Estimated by a model fitted to DFT

formula; theory; remark; work of separation per unit area [J m-2]
Pd (100) on NiGe (001); ML-predicted r2SCAN+rVV10; -; 3.6
Pd₃Sn (100) on Sc₃InN (100); ML-predicted r2SCAN+rVV10; -; 3.66
PtSe₂ (0001) on TaO₂ (101); ML-predicted r2SCAN+rVV10; -; 0.8
Mo₂GaC (0001) on V₂O₅ (001); ML-predicted r2SCAN+rVV10; this method failed a lab check: work of separation; 2.35
ZnO (112̄0) on Ga₂AsP (112) [zincblende (110)]; ML-predicted r2SCAN+rVV10; -; 1
Pnma TcP3(100) on R-3m B6As(0001); ML-predicted r2SCAN+rVV10; -; 3.95
Pm-3m TiRe(110) on C2/c Pd5B2(201); ML-predicted r2SCAN+rVV10; -; 4.53
YCu₅ (0001) on NbAs (001); ML-predicted r2SCAN+rVV10; -; 3.42